Approximate values from a learned model for real and hypothetical materials (not simulated directly)

- WLa(112) slab [I4_1/amd, #141]: ML-r²SCAN ΔE_H* (r2SCAN) -0.95 eV
- Lu2Se3 [Pmma], (111) surface: an ML model of the study of adsorption in HSE06 (starting from r2SCAN's structures) E_ads of CO (HSE06) -0.61 eV
- LiHoTe2(0001) slab [R-3m, #166]: ML-RPBE RPBE adsorption energy of O 1.04 eV
- Pb2Hf3O8(40-1) slab [C2/m, #12]: an ML model of the study of adsorption in HSE06+D4 (starting from r2SCAN's structures) adsorption energy ΔE_H calculated with HSE06+D4 0.88 eV
- NbRh2 [C2/m], (20-1) surface: an ML model of the study of adsorption in HSE06 (starting from r2SCAN's structures) E_ads(S) from HSE06 -2.62 eV
- RhZn [P4/mmm], (101) surface: ML-r²SCAN ΔE_C* (r2SCAN) 2.10 eV
- In2AsTe(110) slab [P4/mmm, #123]: ML-r²SCAN E_ads of CO (r2SCAN) -0.22 eV
- U2NiCu3Ge4(110) slab [P-4m2, #115]: ML-r²SCAN ΔE_H* (r2SCAN) -0.42 eV